## orthorhombic Hg₅P₂I₄ [C222], (010) slab
ML-r²SCAN+rVV10 results
ionisation energy: 5.93 eV

## amorphous SiO2/HfO2 with an oxide layer of 50% Be and 50% Ti
ML-r2SCAN meta-GGA results
remark: a learned potential made the glass; this method failed a lab check; the HfO2 is largely crystalline
threshold-voltage change (ΔV_TH): 0.030 V

## Pr5C2Br9 [P21/c]
ML-r²SCAN+rVV10 results
effective mass of holes: 9.4 m₀

## Rh4SnGe12 [Im-3], (110) surface
ML-r2SCAN meta-GGA results
E_surf: 0.96 J/m^2

## triclinic NaHoHf₃F₁₆ [P1]
ML-HSE06 hybrid DFT results
high-frequency relative permittivity: 2.18

## cubic Cd₆Co₅Bi₁₂ [I4̄3m]
ML-r²SCAN+rVV10 results
bulk modulus B_0: 58 GPa

## Y2Cu2Hg [Cmmm]
ML-r2SCAN meta-GGA results
ΔE_f: -0.38 eV atom⁻¹

## cadmium in platinum at 800 K
ML-r2SCAN meta-GGA results
intergranular segregation free energy: -0.19 eV

## amorphous Al0.8Ta0.2O1.03N0.44 on 4H-SiC
ML-r²SCAN with hybrid band edges results
remark: a learned potential made the glass; this method failed a lab check
conduction-band offset ΔE_c (Al₀.₈Ta₀.₂O₁.₀₃N₀.₄₄ minus 4H-SiC): 0.41 eV

## interface of In₀.₈₇₅Al₀.₁₂₅P₀.₂₅Sb₀.₇₅ with HgₓCd₁₋ₓTe (x = 0.625), coherently strained to (001)-oriented CdTe
ML-HSE06+SOC results
remark: this method failed a lab check
valence band offset of In₀.₈₇₅Al₀.₁₂₅P₀.₂₅Sb₀.₇₅ with respect to Hg₀.₆₂₅Cd₀.₃₇₅Te: 0.19 eV

## Pt3Sn(111) on ZrO2(−111) (baddeleyite structure)
ML-r²SCAN+rVV10 with HSE06 band edges results
n-type barrier height: 2.02 eV

## GeAlBiO5 [Pbam]
ML-r²SCAN+U results
ΔE_f: -2.17 eV atom⁻¹

## orthorhombic Fe₂RhB₂ [Pnnm], (010) slab
ML-r2SCAN meta-GGA results
E_surf: 2.34 J/m^2

## VB2 on ZnO(0001)
ML-r²SCAN with HSE06 band edges results
remark: this method failed a lab check
n-type barrier height: -0.43 eV

## orthorhombic Y₆Ag₂Hg [Immm], (010) slab
ML-r2SCAN meta-GGA results
electron work function: 3.06 eV

## amorphous Ge4Te59Se37
ML-r²SCAN+rVV10 results
remark: a learned potential made the glass
tensile modulus: 17.3 GPa

## monoclinic GaB₃AsP₃ [Cc], Gd_Ga center, at the allowed chemical potentials that minimize its formation energy
ML-r²SCAN with HSE06 band edges results
remark: further charges may be stable
formation energy for E_F in the middle of the band gap: 3.27 eV

## fcc Pd, single manganese impurity atom
ML-r2SCAN meta-GGA results
heat of solution ΔH_sol from the pure element: -1.64 eV

## palladium monotelluride/cadmium telluride (110) contact
ML-r2SCAN meta-GGA results
interfacial energy: 0.57 J/m^2

## CdGeTe2 [P3m1]
ML-HSE06 hybrid DFT results
high-frequency relative permittivity: 13.5

## cubic Zr₆Co₂₃ [Fm3̄m]
ML-r2SCAN meta-GGA results
estimated electronic band gap: 0.00 eV

## triclinic ordered Hg₀.₅Mg₀.₅I₂ [P1̄]
ML-TASK results
estimated electronic band gap: 2.72 eV

## monoclinic SrCrTiO₆ [C2]
ML-r²SCAN+U results
CBM effective mass: 11.4 m₀

## tetragonal Y₂Ni₃PtPd₄ [P4̄m2]
ML-r2SCAN meta-GGA results
free-carrier plasma frequency: 3.32 eV